Machine-learning estimates, not calculations

formula & method & work of separation [J m-2] \\
\hline
C2/m Ca3V2O8(100) on I-42d CaGeN2(100) & ML-r²SCAN+rVV10 & 1.94 \\